Machine-learning estimates for possibly hypothetical materials (not first-principles results):

At the ML-r²SCAN+U+rVV10 level, tetragonal Ir2NiO6 (P42/mnm) shows a formation energy of -1.02 eV/atom.
According to ML-r²SCAN+U, a neutral vacant O site (VO) in trigonal NbO6PbU (P-31c) (in the oxygen-rich limit) has an E_f of 4.71 eV.
At the ML-r²SCAN level, largely disordered Tl3Rh on amorphous Al2O3 with 2 O/nm² between them (remark: a learned potential made the glass; this method failed a lab check) shows an effective metal work function of 4.49 eV.
According to ML-r²SCAN+rVV10, amorphous Sb47Si23Ga13Te17 (remark: a learned potential made the glass) has an E-modulus of 41.4 GPa.